Learned estimates of DFT results for materials that may not exist (not simulated directly).

With ML-HSE06, we obtain for AsBO$_{4}$ (I$\bar{4}$, #82) an electronic polarisability of 6.0 Å³ per formula unit.
With ML-r²SCAN+rVV10, we obtain for MnCl2 (Fd-3m) a volume per atom of 23 A^3/atom.
With ML-r2SCAN, we obtain for Sn$_{2}$Zn$_{2}$Ca (C2/m, #12) an interband ε$_{2}$ at 0.5 eV of 23.
With ML-r2SCAN, we obtain for NbCu4PbN4 (P-3m1) a smallest principal Drude plasma energy ħω_p of 1.5 eV.
Calculations on Ir$_{2}$Mo$_{3}$Mn$_{16}$Ti$_{3}$ (P4/m, #83) with ML-r2SCAN yield a density of states at the Fermi level with spin-orbit coupling of 0.7 per eV per atom.
Calculations on cubic TaN(100) on top of Rb$_{2}$S(111) with ML-r²SCAN+rVV10 with HSE06 band edges (remark: this method failed a lab check) yield a barrier height Φ$_{Bp}$ of 2.3 eV.
With ML-r2SCAN, we obtain for Hf3U2Al16Fe9Co2 (P4/nmm) a magnitude of the spin polarization at the Fermi level of 0 %.
With ML-r2SCAN, we obtain for Ga$_{2}$ZnMn$_{3}$Ta$_{2}$ (P4/nmm, #129) an interband ε$_{2}$ at 0.75 eV of 37.
Calculations on La$_{3}$B$_{6}$C$_{2}$N (C2/m, #12) with ML-r2SCAN yield an interband ε$_{2}$ at 3 eV of 9.
With ML-r²SCAN+rVV10, we obtain for Nd2SbTe (I41/amd) a N(E$_{F}$) of 0.39 per eV per atom.
Calculations on the Bi$_{3}$DyO$_{6}$(21$\bar{3}$1) surface (R$\bar{3}$, #148) with ML-r2SCAN (remark: 4f levels left out) yield a predicted forbidden gap width at the crystal surface of 2.7 eV.
With ML-r2SCAN, we obtain for InIrLa$_{4}$ (C2/c, #15) a predicted E$_{gap}$ with SO coupling of 0.0 eV.